Output of a DFT surrogate for known or invented materials (not calculations)

Compound, Functional, Remark, Effective work function (EWF) [eV]
Nb3Re on amorphous SiO2, ML-r2SCAN, a learned potential made the glass; this method failed a lab check, 3.90
W3Rh in contact with amorphous ZrO2, ML-r2SCAN, a learned potential made the glass; this method failed a lab check, 4.15
"largely disordered AgRe in contact with amorphous HfSiO4, interfacial oxygen 7 nm⁻²", ML-r2SCAN, a learned potential made the glass; this method failed a lab check, 5.43
"RuW in contact with amorphous Al2O3, interfacial oxygen 4.5 nm⁻²", ML-r2SCAN, a learned potential made the glass; this method failed a lab check, 4.80
"largely disordered BaRu in contact with amorphous HfSiO4, interfacial oxygen 2 nm⁻²", ML-r2SCAN, a learned potential made the glass; this method failed a lab check, 3.49
HfZr in contact with amorphous Al2O3, ML-r2SCAN, a learned potential made the glass; this method failed a lab check, 3.69
"largely disordered LaY in contact with amorphous HfO2, interfacial oxygen 7 nm⁻²", ML-r2SCAN, a learned potential made the glass; this method failed a lab check, 3.31
Mg3Ni in contact with amorphous Al2O3, ML-r2SCAN, a learned potential made the glass; this method failed a lab check, 3.36
"Co3Fe in contact with amorphous HfO2, interfacial oxygen 2 nm⁻²", ML-r2SCAN, a learned potential made the glass; this method failed a lab check, 4.54
Nb3Cu in contact with amorphous HfO2, ML-r2SCAN, a learned potential made the glass; this method failed a lab check, 3.79
La3Mg in contact with amorphous ZrO2, ML-r2SCAN, a learned potential made the glass; this method failed a lab check, 3.57
Co3Mn in contact with amorphous Al2O3, ML-r2SCAN, a learned potential made the glass; this method failed a lab check, 4.39
LuRu in contact with amorphous ZrO2, ML-r2SCAN, a learned potential made the glass; this method failed a lab check, 3.65
"largely disordered Zr3Pt in contact with amorphous HfO2, interfacial oxygen 4.5 nm⁻²", ML-r2SCAN, a learned potential made the glass; this method failed a lab check, 3.60
PtSc in contact with amorphous HfSiO4, ML-r2SCAN, a learned potential made the glass; this method failed a lab check, 3.86
"AlRh in contact with amorphous HfSiO4, interfacial oxygen 4.5 nm⁻²", ML-r2SCAN, a learned potential made the glass; this method failed a lab check, 4.88
"largely disordered AgOs in contact with amorphous HfO2, interfacial oxygen 4.5 nm⁻²", ML-r2SCAN, a learned potential made the glass; this method failed a lab check, 5.11
"BaPt in contact with amorphous ZrO2, interfacial oxygen 2 nm⁻²", ML-r2SCAN, a learned potential made the glass; this method failed a lab check, 3.65
TaOs in contact with amorphous HfO2, ML-r2SCAN, a learned potential made the glass; this method failed a lab check, 3.94
Sc3Zr on amorphous HfO2 with 4.5 O/nm² between them, ML-r2SCAN, a learned potential made the glass; this method failed a lab check, 3.40
Ru3Cr on amorphous ZrO2 with 7 O/nm² between them, ML-r2SCAN, a learned potential made the glass; this method failed a lab check, 5.04
Co3Cd in contact with amorphous Al2O3, ML-r2SCAN, a learned potential made the glass; this method failed a lab check, 3.99
Ta3Ca in contact with amorphous ZrO2, ML-r2SCAN, a learned potential made the glass; this method failed a lab check, 3.55
crystalline Ta3AuC4 on amorphous HfO2 with 4.5 O/nm² between them, ML-r2SCAN, a learned potential made the glass; this method failed a lab check, 4.11
"largely disordered AuRu in contact with amorphous HfO2, interfacial oxygen 4.5 nm⁻²", ML-r2SCAN, a learned potential made the glass; this method failed a lab check, 5.69
PtSb in contact with amorphous ZrO2, ML-r2SCAN, a learned potential made the glass; this method failed a lab check, 4.69
Hf3Al in contact with amorphous SiO2, ML-r2SCAN, a learned potential made the glass; this method failed a lab check, 3.82
In3Ru on amorphous SiO2, ML-r2SCAN, a learned potential made the glass; this method failed a lab check, 4.05
"Sr3Tc in contact with amorphous HfO2, interfacial oxygen 7 nm⁻²", ML-r2SCAN, a learned potential made the glass; this method failed a lab check, 3.31
CaTl on amorphous Al2O3 with 7 O/nm² between them, ML-r2SCAN, a learned potential made the glass; this method failed a lab check, 3.93
"Pt3Be in contact with amorphous HfO2, interfacial oxygen 2 nm⁻²", ML-r2SCAN, a learned potential made the glass; this method failed a lab check, 5.22
CrPt in contact with amorphous HfO2, ML-r2SCAN, a learned potential made the glass; this method failed a lab check, 4.36